Surrogate-model predictions

Compound & Space group & System & Theory & Remark & Result \\
\hline
monoclinic HfO2 & - & single O interstitial as a nearest neighbour of I occupying one O site & estimated HSE06 & shallow levels aren't counted & thermodynamic charge transition level (+3/+1) from the valence band 1.44 eV \\
alpha-Al2O3 & R-3c & complex of substitutional Br on the O sublattice and substitutional Sn on the Al sublattice & surrogate HSE06 & shallow levels aren't counted & (+2/0) level measured from the valence band maximum 5.1 eV \\
SiC & P63mc & -1 state of Ta(C) diffusing via V(C), 4H & estimated HSE06 & - & long-range migration barrier 5.29 eV \\